Rough figures, taken from calculations and perturbed at random.

As for the H-O pair (H_i–O_i) in cubic O3Y2, the binding energy Eb (H_i^{+1} + O_i^{-2} -> (H_i-O_i)^{-1}, positive = bound) with approximate DFT-r2SCAN comes out at about 0.67 eV.
Approximate DFT-HSE06 predicts the binding energy Eb (p-type limit, EF = Ev, positive = bound) for the As-Te pair (As_Ga–Te_As) in AsGa to be about 0.0 eV.
The approximate DFT-HSE06 value of the binding energy Eb (n-type limit, EF = Ec, positive = bound) for S at the C position neighboring vanadium at the Si position in 4H-CSi (No. 186) is about 1.44 eV.
The binding energy Eb (n-type limit, EF = Ec, positive = bound) that approximate DFT-HSE06 assigns to Ga on Si's site next to S on Si's site in diamond cubic Si (Fd-3m) is 0.86 eV.
The approximate DFT-HSE06 functional places the binding energy Eb (Ca_Hf^{0} + W_Hf^{+2} + h⁺ -> (Ca_Hf-W_Hf)^{+3}, positive = bound) for the Ca-W pair (Ca_Hf–W_Hf) in monoclinic HfO2 (No. 14) (remark: the host may rearrange around Ca_Hf–W_Hf(+3); the host may rearrange around Ca_Hf(0)) at 0.40 eV.
For reference, the approximate PBE0 binding energy Eb (Sn_Hf^{0} + Ta_Hf^{+1} -> (Sn_Hf-Ta_Hf)^{+1}, positive = bound) for the Sn-Ta pair (Sn_Hf–Ta_Hf) in m-HfO2 is -0.14 eV.
